Co2TeO6 (P321), (10-10) surface by an ML model of the study of adsorption in HSE06 (starting from r2SCAN's structures) → ΔE_ads(H2O) at the HSE06 level -1.19 eV
KCu6Se2 (P4/mmm), (101) surface plane by an ML model of the study of adsorption in HSE06+D4 (starting from r2SCAN's structures) → S adsorption energy (HSE06+D4) -1.05 eV
Ba6PdPtIn (P312), (0001) surface plane by ML-r2SCAN → *HCOO adsorption energy ΔE from r2SCAN -3.39 eV
ZnZr(BO3)2 (R-3), (0001) surface by an ML model of the study of adsorption in HSE06 (starting from r2SCAN's structures) → ΔE_ads(OH) at the HSE06 level 2.54 eV
magnesium orthostannate (Mg2SnO4) (Cmc21), (021) surface plane by an ML model of the study of adsorption in HSE06+D4 (starting from r2SCAN's structures) → H adsorption energy (HSE06+D4) -0.53 eV
KTaBr3Cl3 (R3m), (0001) surface plane by an ML model of the study of adsorption in HSE06+D4 (starting from r2SCAN+rVV10's structures) → adsorption energy E_ads of CO calculated using HSE06 with the D4 dispersion correction -0.19 eV
NaEuBO3 (C2/m), (001) surface plane by ML-RPBE → RPBE-calculated adsorption energy E_ads for CO -0.39 eV
Mg2Ga2O3 (C2/m), (110) surface plane by ML-RPBE → RPBE-calculated adsorption energy E_ads for CO -0.33 eV
Y3Ga2Al (Pnma), (103) surface plane by ML-RPBE → RPBE-calculated adsorption energy E_ads for COOH -2.19 eV
GeSi7 (I-43m), (211) surface plane by an ML model of the study of adsorption in HSE06 (starting from r2SCAN's structures) → HSE06 ΔE_ads(O) -1.24 eV
HfZr3N3 (Pm-3m), (100) surface plane by ML-RPBE → RPBE-calculated hydrogen adsorption energy ΔE_H* -0.55 eV
Zr2SiSb3 (P-4m2), (001) surface plane by ML-RPBE → RPBE-calculated hydrogen adsorption energy ΔE_H* -0.05 eV
MgOsGa (Cmcm), (010) surface plane by ML-RPBE → RPBE-calculated oxygen adsorption energy ΔE_O* -0.59 eV
BeAlCrO4 (Pnma), (100) surface plane by ML-RPBE → RPBE-calculated nitrogen adsorption energy ΔE_N* 1.47 eV
HfPdGa2 (P4/mmm), (111) surface plane by an ML model of the study of adsorption in HSE06 (starting from r2SCAN's structures) → HSE06 ΔE_ads(H) -0.39 eV
Co3Ru (Pm-3m), (100) surface plane by an ML model of the study of adsorption in HSE06+D4 (starting from r2SCAN's structures) → H adsorption energy (HSE06+D4) -0.76 eV